## Sr3MgV2O9 (#14), Sr_Mg + Mg_Sr antisite pair, charge: 0
ML-r2SCAN results
site-exchange energy for two neighboring atoms: 2.90 eV

## CuPtIrS4 (Imma), Ir and Pt on each other's sites, charge: 0
ML-r2SCAN+rVV10 results
site-exchange energy for two neighboring atoms: 0.08 eV

## Sc4AlN4 (I4/m), Al and Sc on each other's sites, charge: 0
ML-r2SCAN results
site-exchange energy for two neighboring atoms: 1.87 eV

## ScSi4B4 (#86), B_Si + Si_B antisite pair, charge: 0
ML-r2SCAN results
site-exchange energy for two neighboring atoms: 1.24 eV